Surrogate-model predictions

cubic HfB$_{12}$(100) grown on hexagonal Ru(10-10) by surrogate r²SCAN+rVV10 → work of separation 5.04 J/m²
cubic LaNi$_2$(111) grown on hexagonal CdSe(0001)B by surrogate r²SCAN+rVV10 (remark: this method failed a lab check: work of separation) → work of separation 2.14 J/m²
CsCl-type TiRe(100) grown on tetragonal Ta$_2$Si(211) by surrogate r²SCAN+rVV10 → work of separation 5.6 J/m²
Ru(0001) on a Sr-ended SrZrO$_3$(010) substrate by surrogate r²SCAN+rVV10 (remark: this method failed a lab check: a work of adhesion's change between two substrates) → work of separation 1.11 J/m²
AlB2-type YbSi$_2$(10-11) grown on layered perovskite Ca$_3$Ti$_2$O$_7$(110) by surrogate r²SCAN+rVV10 (remark: this method failed a lab check: work of separation) → work of separation 1.06 J/m²
face-centered cubic Pt(111) grown on cubic KZnF$_3$(100) by surrogate r²SCAN+rVV10 (remark: this method failed a lab check: work of separation) → work of separation 0.91 J/m²
hexagonal YB$_2$(10-11) grown on cubic CuI(110) by surrogate r²SCAN+rVV10 (remark: this method failed a lab check: work of separation) → work of separation 1.51 J/m²
H-phase Ti$_2$AlN(0001) grown on cubic FeNi$_3$(110) by surrogate r²SCAN+rVV10 → work of separation 5.17 J/m²
orthorhombic WP$_2$(010) grown on rhombohedral ScAlCO(01-12) by surrogate r²SCAN+rVV10 (remark: this method failed a lab check: work of separation) → work of separation 1.64 J/m²
I41md TaAs(001) on Fm-3m BaSe(100) by surrogate r²SCAN+rVV10 (remark: this method failed a lab check: work of separation) → work of separation 1.35 J/m²
P42/mnm CoGa3(111) on P-3m1 CaMg2As2(10-11) by surrogate r²SCAN+rVV10 (remark: this method failed a lab check: work of separation) → work of separation 1 J/m²
tetragonal CoPt(101) grown on monoclinic ScNbO$_4$(010) by surrogate r²SCAN+rVV10 (remark: this method failed a lab check: work of separation) → work of separation 0.98 J/m²
rhombohedral IrF$_3$(0001) grown on SiO$_2$(101) (P4$_1$2$_1$2) by surrogate r²SCAN+rVV10 → work of separation 2.08 J/m²
orthorhombic RuB$_2$(110) grown on PbFCl-type NdSF(001) by surrogate r²SCAN+rVV10 (remark: this method failed a lab check: work of separation) → work of separation 1.35 J/m²
P63/mmc Sr(0001) on Fm-3m Co(100) by surrogate r²SCAN+rVV10 → work of separation 2.2 J/m²
Fe(110) on a Ta-ended ε-TaN-type TaN(0001) substrate by surrogate r²SCAN+rVV10 (remark: this method has passed no lab check, and failed one on pairs that react) → work of separation 5.6 J/m²